Estimated by a model fitted to DFT

## Ca(001) on a C54-structured TiSi₂(001) substrate
ML-predicted r²SCAN+rVV10 results
remark: this method has passed no lab check, and failed one on pairs that react
ideal work of separation (W_sep): 1.7 J m-2

## Os(0001) on WO2(100) (tugarinovite structure)
ML-predicted r²SCAN+rVV10 results
remark: this method has passed no lab check, and failed one on pairs that react
ideal work of separation (W_sep): 2.3 J m-2

## TaNi₂(110)/cubic ZrO₂(111)
ML-predicted r²SCAN+rVV10 results
remark: this method failed a lab check: work of separation
separation work: 1.7 J m-2

## ZrTe₃(101̄)/Fe₃Al(110)
ML-predicted r²SCAN+rVV10 results
separation work: 1.9 J m-2

## NdS(100)/GaAs(100)
ML-predicted r²SCAN+rVV10 results
remark: this method failed a lab check: work of separation
separation work: 1.4 J m-2

## P-3m1 Sc2C(01-11) on P42/nmc Nb4O5(101)
ML-predicted r²SCAN+rVV10 results
separation work: 2.7 J m-2

## Ag(110)/GaAsO₄(011̄2)
ML-predicted r²SCAN+rVV10 results
remark: this method failed a lab check: work of separation
separation work: 1 J m-2

## TiN(001) on a Mo₂N(101) substrate
ML-predicted r²SCAN+rVV10 results
remark: this method has passed no lab check, and failed one on pairs that react
ideal work of separation (W_sep): 2.8 J m-2

## Gd₂BiO₂(001)/NaH(100)
ML-predicted r²SCAN+rVV10 results
remark: this method failed a lab check: work of separation
separation work: 0.6 J m-2

## MnPt(001)/LiF(100)
ML-predicted r²SCAN+rVV10 results
remark: this method failed a lab check: work of separation
separation work: 0.8 J m-2

## Hf₂S(101̄2)/ScTaO₄(111̄)
ML-predicted r²SCAN+rVV10 results
remark: this method failed a lab check: work of separation
separation work: 2.3 J m-2

## NiGe(101)/WSi₂(101)
ML-predicted r²SCAN+rVV10 results
separation work: 3.1 J m-2

## Os(101̄0)/K₂Se(110)
ML-predicted r²SCAN+rVV10 results
remark: this method failed a lab check: work of separation
separation work: 1.2 J m-2

## RbI(100)/tetragonal ZrO₂(100)
ML-predicted r²SCAN+rVV10 results
separation work: 0.6 J m-2

## Pm-3m Ti3InN(100) on P63/mmc AuSn(10-10)
ML-predicted r²SCAN+rVV10 results
separation work: 2.4 J m-2

## Cu₂ZnSiS₄(010)/V₂O₅(001)
ML-predicted r²SCAN+rVV10 results
separation work: 0.5 J m-2

## I41/amd Sn(100) on Pnma Sb2S3(100)
ML-predicted r²SCAN+rVV10 results
remark: this method failed a lab check: work of separation
separation work: 0.3 J m-2

## CrSb(0001)/rhombohedral InSe(0001)
ML-predicted r²SCAN+rVV10 results
remark: this method failed a lab check: work of separation
separation work: 1.7 J m-2

## Mo₂N(100)/As₂S₃(010)
ML-predicted r²SCAN+rVV10 results
remark: this method failed a lab check: work of separation
separation work: 1.5 J m-2

## Sc₃InN(100)/ThIr₅(0001)
ML-predicted r²SCAN+rVV10 results
separation work: 4.7 J m-2

## BaMg₂Sb₂(101̄1)/Nd₂O₂Se(011̄1)
ML-predicted r²SCAN+rVV10 results
separation work: 0.7 J m-2

## HfC(100)/V₂AlC(0001)
ML-predicted r²SCAN+rVV10 results
separation work: 3.9 J m-2

## rhombohedral InSe(0001)/BaAgP(0001)
ML-predicted r²SCAN+rVV10 results
separation work: 0.5 J m-2

## RuAl(111)/Sc₂C(0001)
ML-predicted r²SCAN+rVV10 results
separation work: 3.9 J m-2

## OsSb₂(010)/HfSiO₄(110)
ML-predicted r²SCAN+rVV10 results
separation work: 0.3 J m-2

## ZrC(100)/Ni(100)
ML-predicted r²SCAN+rVV10 results
separation work: 3.1 J m-2

## P-3m1 MgAl2C2(0001) on R-3m Sr2NBr(0001)
ML-predicted r²SCAN+rVV10 results
separation work: 0.3 J m-2

## Fm-3m NaBr(110) on Pca21 ZrO2(110)
ML-predicted r²SCAN+rVV10 results
separation work: 0.8 J m-2

## Pnnm NiSb2(101) on P41212 Ti5Si4(100)
ML-predicted r²SCAN+rVV10 results
separation work: 2.5 J m-2

## DyH₂(110)/TiSi₂(010) [Cmcm]
ML-predicted r²SCAN+rVV10 results
separation work: 2.4 J m-2

## cubic La(111)/CaIn₂P₂(0001)
ML-predicted r²SCAN+rVV10 results
remark: this method failed a lab check: work of separation
separation work: 2.4 J m-2

## MnGa(001)/FePt(101)
ML-predicted r²SCAN+rVV10 results
separation work: 4.4 J m-2